At the ML-DFT (r2SCAN) level, ScAl₇O₁₂ in R3c, rhombohedral (calculated at 300 K) shows a κL (isotopically pure) of 17 W/(m·K).

According to ML-r2SCAN+U, Y₂Zr₆H₉O₃ in Ia3̄, cubic has a modulus of rigidity of 63 GPa.

According to ML-r2SCAN+rVV10, ScFe₄Bi₃Se₁₂ in P1, triclinic (calculated at 300 K) has a κL (isotopically pure) of 0.8 W/(m·K).

According to an ML model of a dielectric-dependent hybrid with spin–orbit coupling, the KTaO₃/YScₓIn₁₋ₓO₃ (x = 0.25) interface, pseudomorphic on BaTiO₃(001) (remark: this method failed a lab check) has a band offset VBM(first layer) − VBM(second layer) of -0.1 eV.

According to ML-r2SCAN with hybrid band edges, a B₀.₈Ba₀.₂O₁.₄ gate dielectric on InGaAs₂ (remark: a learned potential made the glass; this method failed a lab check) has a conduction band discontinuity (insulator minus the semiconductor) of 3.9 eV.

According to ML-r2SCAN+rVV10 with HSE06 band edges, rhombohedral YOF(0001) with a hexagonal MoTe₂(0001) overlayer has a band offset VBM(film) − VBM(substrate) of 2.4 eV.

According to ML-r2SCAN+rVV10, Ba/N site exchange in dibarium nitride (Ba₂N) in R3̄m, rhombohedral (charge: 0) has an antisite pair formation energy (nearby sites) of 5.5 eV.

At the ML-DFT (r2SCAN) level, the (100) facet of Y₂Ga₄CoCu₉Ni₃ in C2/m, monoclinic shows a specific surface energy of 1.6 J/m2.

According to ML-r2SCAN and r2SCAN+rVV10, SrSb in P6̄2m, hexagonal has a total (electronic + ionic) dielectric constant of 12.

At the ML-DFT (r2SCAN) level, the (201̄) facet of Ho₁₆Sn₇SbAu₁₆ in C2, monoclinic shows a specific surface energy of 1.1 J/m2.

According to ML-hybrid DFT (HSE06), the (01-12) surface of LiNbTeO6 in R3 (from the bulk band edges) has an ionization energy of 9.5 eV.

At the ML-DFT (r2SCAN) level, La(CN₂)I in P2₁/m, monoclinic shows a CBM effective mass of 3 m_0.